Surrogate-model predictions for materials that may not exist.

compound & symmetry & method & phonon free energy at 50 K [meV per atom] \\
\hline
SrMgGe & P4/nmm & ML-r2SCAN meta-GGA & 27.6 \\